Source of all values: a machine-learned model estimating the named method's output, not calculations or measurements. Some random noise has been added.

System: a F–Te defect pair (F_O–Te_O) in anatase titanium dioxide (#141); functional: surrogate DFT-HSE06; binding energy (positive if they attract) (between neutral defects): 0.2 eV.
The surrogate DFT-HSE06 value of the complex binding energy (energy released on pairing) for neutral defects for a defect pair of a carbon interstitial defect and a substitutional silicon atom in diamond-cubic Ge (Fd-3m, no. 227) is 0.4 eV.
Method: surrogate DFT-r2SCAN; property: bulk-to-interface segregation energy; structure: the Al_i defect at the interface of Ge(100) with an overlayer of LaRh3 (relaxed from COD 1539391) (remark: an idealized interface); value: about -2.7 eV.
Note on Sr on Si's site next to interstitial O in ZrSiO4 (I41/amd): binding energy (positive if they attract) (between neutral defects) with surrogate DFT-HSE06 is 1.1 eV.
The surrogate DFT-r2SCAN functional places the work of separation (relaxed separated slabs minus the joined interface, per unit area, with the impurity on its preferred side) for a layer of Pt(001) on a substrate of rutile-type RuO2(110) with N at an areal density of 4.1 nm^-2 sandwiched between them (remark: not checked against measurements) at about 1.6 J/m2.
The surrogate DFT-r2SCAN prediction for the segregation energy per dopant atom of substitutional Zn at the buried interface of GdSi-covered Si(110) (remark: an idealized interface) is about -2.2 eV.
In this work, the solute segregation energy (energy with the dopant at its preferred interface site less that with it in the semiconductor) for one Co atom in an interstitial position at the junction of Nb3Ge and Si(100) (remark: an idealized interface) at the surrogate DFT-r2SCAN level is about -2.5 eV.
Modelling Ta(110)/rock salt-type ZrN(001) with 8.6 atoms/nm² of Zr between film and substrate (remark: this method has passed no lab check, and failed one on pairs that react) with surrogate r2SCAN+rVV10, one finds that the impurity-modified work of separation is about 3.2 J/m2.
For rutile-type RuO2(101) coated with Pd(001), with 2.7 C atoms per square nanometre at the boundary (remark: this method has passed no lab check, and failed one on pairs that react), the surrogate r2SCAN+rVV10 relaxed work of separation (impurity left on the energetically preferred surface) is 1.8 J/m2.
Next is an overlayer of Ir(111) on β-YF3-type YF3(111) with 6.7e14 Cl atoms per square centimetre at the buried interface (remark: this method failed a lab check: a work of adhesion's change between two substrates), where surrogate r2SCAN+rVV10 puts the relaxed separation work at 0.43 J/m2.
Question: For the Sc(Si)–Cu(Si) complex in zinc-blende SiGe (F-43m, no. 216, an ordered alloy), what is the E_bind for neutral pair from neutral constituents (positive if bound) in surrogate DFT-HSE06? Answer: about 0.7 eV.
Turning to a monovacancy with three Bi substituted in its first shell in diamond-cubic Ge (Fd-3m), the surrogate DFT-HSE06 total binding energy (neutral cluster relative to all its separate neutral parts, positive if bound) amounts to about 4.7 eV.
Method: surrogate DFT-HSE06; property: binding energy E_b for neutral defects (positive means attraction); structure: an interstitial H atom adjacent to an interstitial H atom in 2H-molybdenum(IV) sulfide; value: 1.3 eV.
The surrogate DFT-HSE06 functional places the binding energy E_b (neutral pair from neutral constituents, energy cost of separating the pair) for Fe on La's site next to interstitial B in hexagonal La2O3 (P-3m1) at about 3.87 eV.
Based on surrogate DFT-HSE06, the binding energy (positive if they attract) (between neutral defects) for a Nb–Nb defect pair (Nb_{i}–Nb_{i}) in monoclinic ZrO2 is estimated at 0.02 eV.
